Estimates for ideal, clean interfaces

Task: estimate the ML-predicted r²SCAN+rVV10 result for Cd (0001) on a VSi-terminated V3Si (001) (A15 type) substrate (remark: this method has passed no lab check, and failed one on pairs that react).
Answer: work of separation 2.07 J m-2

Task: estimate the ML-predicted r²SCAN+rVV10 result for P2/c ScNbO4 (110) on top of Pca2_1 ZrO2 (100).
Answer: work of separation 1.88 J m-2